* non-crystalline Co0.63W0.25Cu0.12: ML-r2SCAN (remark: a learned potential made the glass; the modulus is about 15% above a fully relaxed glass's) Young's modulus 174 GPa
* amorphous Si16Sb9S64Te11: ML-r2SCAN+rVV10 (remark: a learned potential made the glass) Young's modulus 14.0 GPa